Machine-learning estimates, not calculations

* Fm-3m Rb2Te(110) on P21/c As2Se3(010): ML-estimated r2SCAN+rVV10 W_sep 0.35 J/m2
* hexagonal Pd₂Ge (112̄1) on a cubic GaSb (110) substrate: ML-estimated r2SCAN+rVV10 (remark: this method failed a lab check: work of separation) W_sep 1.3 J/m2
* Cmcm TaB(001) on R-3m RbTmS2(10-14): ML-estimated r2SCAN+rVV10 (remark: this method failed a lab check: work of separation) W_sep 1.37 J/m2
* cubic NiMnSb (111) on a rhombohedral Ba₂BiSbO₆ (0001) substrate: ML-estimated r2SCAN+rVV10 (remark: this method failed a lab check: work of separation) W_sep 1.88 J/m2
* orthorhombic YSi (010) on a hexagonal MoN (112̄0) substrate: ML-estimated r2SCAN+rVV10 W_sep 2.68 J/m2
* α-Ti₃SiC₂ (0001) on a fcc Pd (100) substrate: ML-estimated r2SCAN+rVV10 W_sep 5.39 J/m2
* hexagonal TiB₂ (101̄1) on a hexagonal CdSe (0001)B substrate: ML-estimated r2SCAN+rVV10 (remark: this method failed a lab check: work of separation) W_sep 1.61 J/m2
* monoclinic TaTe₂ (201̄) on a cubic V₃Si (111) substrate: ML-estimated r2SCAN+rVV10 W_sep 2.42 J/m2
* Fm-3m CdO(100) on I4/mmm Ca4Sb2O(001): ML-estimated r2SCAN+rVV10 W_sep 1.11 J/m2
* fcc Ag (100) on an antifluorite Mg₂Si (110) substrate: ML-estimated r2SCAN+rVV10 (remark: this method failed a lab check: work of separation) W_sep 1.68 J/m2
* Fd-3m LiGa(100) on P6/mmm TaB2(10-12): ML-estimated r2SCAN+rVV10 W_sep 2.95 J/m2
* P4/mmm FeNi(100) on Cmcm CaTi2O4(021): ML-estimated r2SCAN+rVV10 W_sep 3.22 J/m2
* R-3m MgAl2Se4(0001) on Pnma Sr3SiO(100): ML-estimated r2SCAN+rVV10 W_sep 0.46 J/m2
* fcc Ac (100) on a cubic YPd₃ (100) substrate: ML-estimated r2SCAN+rVV10 W_sep 3.4 J/m2
* foordite SnNb₂O₆ (001) on an orthorhombic TlAgTe (001) substrate: ML-estimated r2SCAN+rVV10 W_sep 0.36 J/m2
* cubic BaNbO₃ (100) on a fluorite ThO₂ (111) substrate: ML-estimated r2SCAN+rVV10 (remark: this method failed a lab check: work of separation) W_sep 1.11 J/m2
* C40 TaGe₂ (0001) on a hexagonal Cd (0001) substrate: ML-estimated r2SCAN+rVV10 W_sep 1.66 J/m2
* rock-salt TbAs (100) on a cubic Cs₂SnCl₆ (110) substrate: ML-estimated r2SCAN+rVV10 (remark: this method failed a lab check: work of separation) W_sep 0.47 J/m2
* cubic MgPd (110) on a cubic AlP (110) substrate: ML-estimated r2SCAN+rVV10 (remark: this method failed a lab check: work of separation) W_sep 1.71 J/m2
* Na (110)/CaWO₄ (112): ML-estimated r2SCAN+rVV10 (remark: this method failed a lab check: a work of adhesion's change between two substrates) W_sep 0.65 J/m2
* SiC (100) [F4̄3m] on a cubic GaN (110) substrate: ML-estimated r2SCAN+rVV10 W_sep 2.98 J/m2
* CuZn (110)/HfN (110): ML-estimated r2SCAN+rVV10 (remark: this method has passed no lab check, and failed one on pairs that react) W_sep 2.76 J/m2
* ilmenite-type CaSnO₃ (101̄4) on a palmierite-type Ba₃V₂O₈ (011̄2) substrate: ML-estimated r2SCAN+rVV10 W_sep 1.04 J/m2
* R-3m Al4C3(0001) on Fm-3m YN(100): ML-estimated r2SCAN+rVV10 W_sep 1.04 J/m2
* hexagonal TiB₂ (0001) on a trigonal IrGe₄ (0001) substrate: ML-estimated r2SCAN+rVV10 W_sep 4.53 J/m2
* I4/mmm In(101) on P-62m Pd2Ge(10-10): ML-estimated r2SCAN+rVV10 W_sep 2.12 J/m2
* cubic VN (100) on a rhombohedral CdCN₂ (112̄0) substrate: ML-estimated r2SCAN+rVV10 (remark: this method failed a lab check: work of separation) W_sep 1.03 J/m2
* Pm-3m Ni3Ge(111) on Cmcm SrSn(010): ML-estimated r2SCAN+rVV10 W_sep 1.67 J/m2
* cubic YSe (100) on an orthorhombic KNbO₃ (100) substrate: ML-estimated r2SCAN+rVV10 (remark: this method failed a lab check: work of separation) W_sep 0.63 J/m2
* rock-salt KF (100) on a trigonal CaO₂H₂ (0001) substrate: ML-estimated r2SCAN+rVV10 W_sep 0.38 J/m2
* fcc Cu (111) on a cubic LaZn (100) substrate: ML-estimated r2SCAN+rVV10 W_sep 2.72 J/m2
* Fm-3m Pd(100) on P63/mmc NiSb(10-11): ML-estimated r2SCAN+rVV10 W_sep 3.53 J/m2